ML estimates for materials that may not exist (not simulated directly):

According to ML-r²SCAN+rVV10 with HSE06 band edges, hexagonal BeO(10$\bar{1}$0) with a cubic Li$_2$Se(110) overlayer has a ΔE$_v$ (film relative to the substrate) of 2.97 eV. According to ML-r²SCAN+rVV10 with HSE06 band edges, trigonal CdAs$_2$O$_6$(10$\bar{1}$2) with a cubic SiC$_2$N$_4$(110) overlayer has a ΔE$_v$ (film relative to the substrate) of 1.48 eV.